compound  space group  case  functional  VBM depth below vacuum [eV]
SiTcO4  C2/m  (20-1) surface  ML-r2SCAN meta-GGA  6.67